Crystal, Space group, Functional, Highest longitudinal piezoelectric charge constant d [pC/N]
AsOBr3, P-421m, ML-r²SCAN+rVV10 and r²SCAN, 3